Machine-learning estimates, not calculations

- monoclinic ZrO2, substitutional Na on the Zr site paired with a single Cl atom replacing O at nearest-neighbour distance: estimated HSE06 (remark: shallow levels aren't counted) 0/-2 level, VBM-referenced 1.57 eV
- wurtzite ZnO, Ba_Zn substitutional defect adjacent to I at a site normally held by O: estimated HSE06 (remark: shallow levels aren't counted) +3/+2 ionization level above the VBM 0.02 eV
- monoclinic HfO2 (space group P21/c), Ta_Hf-W_Hf complex: ML-HSE06 (remark: shallow levels aren't counted) (+3/+2) level measured from the valence band maximum 2.63 eV
- beta-Ga2O3, calcium atom occupying a gallium site next to the gallium vacancy: ML-predicted HSE06 (remark: shallow levels aren't counted) position of the -3/-4 level above the VBM 2.6 eV
- rhombohedral LaAlO3 (space group R-3c), C on La's site next to Sb on Al's site: surrogate HSE06 (remark: shallow levels aren't counted) -1/-3 level relative to the VBM 4.06 eV
- hexagonal La2O3, Mo substituting for La next to a Sc_La substitution: ML-HSE06 (remark: shallow levels aren't counted) energy of the +3/+2 transition above the valence band top 2.36 eV
- InGaZnO4 (space group P2/m), Y atom occupying a Ga site beside a Fe atom occupying an In site, an ordered alloy: ML-estimated HSE06 (remark: shallow levels aren't counted) location of ε(+1/0) above the valence band edge 0.42 eV
- fluorite CeO2, nearest-neighbor pair of an extra, interstitial Fe atom and a La_Ce substitution: estimated HSE06 (remark: shallow levels aren't counted) transition level above valence band (+3/+2) 1.03 eV